Surrogate-model predictions

Crystal; Theory; Remark; Work of separation (WoS) [J m⁻²]
Fm-3m Co2MnSi(111) on Fm-3m Co2MnGa(111); surrogate r²SCAN+rVV10; -; 6.06
rhombohedral Bi4Se3(0001)/tetragonal lanthanum oxytelluride (102); surrogate r²SCAN+rVV10; this method failed a lab check: work of separation; 0.48